Machine-learning estimates, not calculations

[ML-estimated HSE06] Si-I, first-neighbour pair formed by interstitial Cl and Zn substituting for Si: binding energy with pair and constituents neutral = 2.12 eV
[ML-HSE06] beta-Si3N4 [P63/m], complex of Y on the Si sublattice and a single Si vacancy at nearest-neighbour separation: E_B (neutral) = 2.53 eV